ML-GGA-PBEsol gives the (100) surface of Ge2TeSe (space group Pm) a surface energy of 0.25 J m-2.
ML-r2SCAN meta-GGA predicts that a (110)-oriented Dy₃Mg₈Nb₂Al₄Fe₄ surface (space group I4/mmm, No. 139) has a surface energy of 1.17 J m-2.